Machine-learning estimates, not calculations

Q: What does ML-HSE06 give for the Sr_Sn substitutional defect immediately neighbouring a single Lu atom replacing Sn in rutile SnO2 (space group P42/mnm)?
A: The binding energy of the -3 complex is -0.76 eV.